ML-r2SCAN+rVV10 with HSE06 band edges gives the monolayer MoTe2/Sn(100) interface (remark: this method failed a lab check) an electron barrier height of 0.56 eV.
ML-r²SCAN predicts that an IrPd/a-SiO2 gate stack (remark: a learned potential made the glass; this method failed a lab check) has an effective work function of the metal on the dielectric of 4.65 eV.
ML-r²SCAN gives Zn9Cu6NiOs2 (space group P21/m) a plasma energy ħω_p of 4.11 eV.
ML-r²SCAN gives amorphous Al50Si37Sc13 oxynitride with 17% N (remark: a learned potential made the glass) a predicted bandgap with tail states of 3.43 eV.
ML-r²SCAN gives a neutral vacant B site (Va_B) in YBC (space group Cmcm) (B-rich) a formation enthalpy of 2.68 eV.
ML-r²SCAN gives Mo4Co3 (space group P321) a predicted E_gap of 0.00 eV.
ML-r²SCAN predicts that AgIn2S3Cl (space group R-3m) has a predicted E_gap of 1.31 eV.
ML-r²SCAN gives Ti3Pt5 on BAs(110) an areal energy density of the interface of 1.31 J m⁻².
ML-r2SCAN+rVV10 with HSE06 band edges predicts that F-43m ZnTe(110) on P-3m1 La2O3(0001) has a valence-band offset (film minus the substrate) of 1.94 eV.
ML-r²SCAN predicts that amorphous Si46Mg38Ta16 oxide (remark: a learned potential made the glass) has a ΔEf of -2.93 eV atom⁻¹.
ML-r²SCAN gives Sc6PdGa5 (space group Cmmm) a formation energy of -0.68 eV atom⁻¹.
ML-r²SCAN gives trizinc dinitride (space group R-3c) (remark: without LO-TO splitting) a highest-frequency Γ mode without LO–TO splitting of 588 cm⁻¹.
ML-DD-RSH-CAM gives a vacant Te site (Va_Te) in Cu2B2TeS3 (space group C2) (remark: further charges may be stable) an E(0/-) - E_VBM of 1.40 eV.
ML-HSE06 on a learned potential's paths predicts that migration of the Cd vacancy in K2CeCdO4 (space group P2/m) (ion charge: 2, path: the easiest) has an Em of 1.43 eV.
ML-r²SCAN gives neodymium orthoniobate (space group C2/m) an optical dielectric constant calculated with r2SCAN of 4.02.
ML-r²SCAN gives a dilute Mg impurity in face-centered cubic platinum a solution energy E_sol (elemental solute reference) of -2.61 eV.
ML-r²SCAN gives Zn2ScSbN4 (space group I-4) a predicted E_gap of 1.78 eV.
ML-DD-RSH-CAM gives O vacancy in Ca2GeO4 (space group P21/c) (remark: further charges may be stable) an E(0/-) - E_VBM of 6.94 eV.
ML-r2SCAN+rVV10 predicts that a neutral vacant Sr site (Va_Sr) in Sr3Ga2P4 (space group Pnnm) (Sr-rich) has a formation enthalpy of 4.63 eV.
ML-r2SCAN+rVV10 gives amorphous (TiO2)0.82(GeO2)0.16(SiO2)0.02 (remark: a learned potential made the glass) an energy of formation of -3.03 eV atom⁻¹.
ML-r2SCAN+rVV10 predicts that amorphous Hf0.57Zr0.43O0.511N0.992 (remark: a learned potential made the glass) has a density (d) of 8.19 g/cm³.
ML-r²SCAN gives Ba10N5BrF4 (space group R-3m) a me* of 0.75 mₑ.
ML-r2SCAN with HSE06 band edges gives S-site Br (Br_S) in platinous sulfide (space group P42/m) (remark: further charges may be stable) an E(+/0) - E_VBM of 1.23 eV.
ML-r²SCAN gives C11H14Cl3NO6 (space group P21) an average linear thermal expansion coefficient at 300 K of 24.4 ×10⁻⁶ K⁻¹.
ML-r²SCAN predicts that PbZn16Sn7O32 (space group C2/m) has a me* of 0.255 mₑ.
ML-r2SCAN+U predicts that SrCaCrF7 (space group Pnma) has a mh of 39 mₑ.
ML-HSE gives a vacant Cu site (Va_Cu) in Cs4RbCuO3 (space group C2/m) (remark: further charges may be stable) an E(0/-) - E_VBM of 1.17 eV.
ML-r2SCAN+rVV10 gives the (001) surface of HoGeBTe4 (space group P21) (from the bulk band edges) (remark: 4f levels left out) an ionisation energy of 5.11 eV.
ML-r²SCAN gives CrYAl (space group P4/nmm) a predicted E_gap of 0.00 eV.
ML-r2SCAN with HSE06's shift predicts that amorphous (SiO2)0.679(B2O3)0.282(ZrO2)0.038 (remark: a learned potential made the glass; this method failed a lab check) has a predicted E_Tauc of 6.78 eV.
an ML model of a dielectric-dependent hybrid+SOC gives the NaSbO3/NaSbO3 heterojunction on K0.5Ag0.5Nb0.75Sb0.25O3(001) (remark: this method failed a lab check) a valence-band offset (first layer minus the second layer) of 0.04 eV.
ML-r2SCAN+U gives Sc2Nb2Si2O11 (space group Ia-3) a predicted E_gap of 0.88 eV.